## V8GaSc7O32 in C2, No. 5
ML-r²SCAN results
bulk modulus: 154 GPa